Values estimated by a neural network

We ran ML-r²SCAN on the potassium lithium strontium oxide KLiSrO2 (space group C2/m) (at 300 K) and found that its frequency below which heat is carried (90%) is 207 cm-1.